Learned estimates of DFT results for possibly hypothetical materials (not simulated directly).

When the (11-22) surface of SrGeSO6 [P312] (from the bulk band edges) is calculated with ML-r²SCAN, the ionisation energy is 7.63 eV.

We ran ML-r²SCAN+U+rVV10 on the F4Li2Ni (110) surface [No. 91] (from the bulk band edges) and found that its ionisation energy is 7.22 eV.

We ran ML-r²SCAN on the O13Ta2Ti3Zn2 (1-31) surface [No. 2] (from the bulk band edges) and found that its ionisation energy is 7.66 eV.

When the (13-1) surface of NdYCl3 [C2/m] (from the bulk band edges) is calculated with ML-HSE06 (remark: 4f levels left out), the ionisation energy is 3.96 eV.

We ran ML-HSE06 on the CaFeOTe (130) surface [No. 36] (from the bulk band edges) and found that its ionisation energy is 4.91 eV.

When the Ca2PdS3 (100) surface [No. 129] (from the bulk band edges) is calculated with ML-HSE06, the ionisation energy is 5.22 eV.

We ran ML-HSE06 on the Ba3Br2Si (311) surface [No. 70] (from the bulk band edges) and found that its ionisation energy is 2.60 eV.

We ran ML-HSE06 on the (001) surface of Ba2GdO2(AsO4) [Cmc21] (from the bulk band edges) and found that its ionisation energy is 5.33 eV.